| Formula | Functional | Remark | Result |
|---|---|---|---|
| monolayer α-In2Se3 (tetrahedral In down) on Al(110) | ML-r2SCAN+rVV10 | - | work per unit area to rigidly separate the interface 0.71 J/m2 |
| Al$_{2}$O$_{3}$ with a BiOs overlayer | ML-DFT-r2SCAN | a learned potential made the glass | unrelaxed W$_{ad}$ 0.14 J/m2 |
| 1L HfSe$_{2}$ in contact with Au(111) | ML-r2SCAN+rVV10 with HSE06 band edges | this method failed a lab check | Schottky barrier height for electrons 0.25 eV |
| Al$_{3}$Sc(111)/Ca-ended CaSnO$_{3}$(010) (orthorhombic perovskite structure) interface | ML-r2SCAN+rVV10 with HSE06 band edges | - | Schottky barrier height for electrons 0.03 eV |